Estimated by a model fitted to DFT

* TaN (10-10) [P-62m]/Nb3B2 (100) [P4/mbm]: ML-r²SCAN+rVV10 interfacial work of separation 4.9 J/m^2
* SrGa4 (103) [I4/mmm]/CdS (10-10) [P6_3mc]: ML-r²SCAN+rVV10 (remark: this method failed a lab check: work of separation) interfacial work of separation 0.9 J/m^2
* C2/c Pd5B2(201) on I4/mmm ZrH2(101): ML-r²SCAN+rVV10 interfacial work of separation 2.7 J/m^2
* Pd7Se2 (001) [P2_1/c]/Bi2Te3 (0001) [R-3m]: ML-r²SCAN+rVV10 (remark: this method failed a lab check: work of separation) interfacial work of separation 1 J/m^2
* Fm-3m NiSi2(111) on C2/c Ta6S(001): ML-r²SCAN+rVV10 interfacial work of separation 3.8 J/m^2
* ZrAl3 (101) [I4/mmm]/PbI2 (0001) [P6_3mc] [4H polytype]: ML-r²SCAN+rVV10 (remark: this method failed a lab check: work of separation) interfacial work of separation 0.6 J/m^2
* Pm-3m LaPd3(110) on Pnma Sr3SiO(100): ML-r²SCAN+rVV10 (remark: this method failed a lab check: work of separation) interfacial work of separation 2 J/m^2
* V3Si (111) [Pm-3n]/Li2S (111) [Fm-3m]: ML-r²SCAN+rVV10 (remark: this method failed a lab check: work of separation) interfacial work of separation 1.6 J/m^2